Estimates from a network trained on simulations for known or invented materials (not calculations).

Calculations on the (0001) surface plane of Zr₂₄O₇As₂₀ in P-31m, No. 162 with ML-r²SCAN yield a workfunction of 4.34 eV.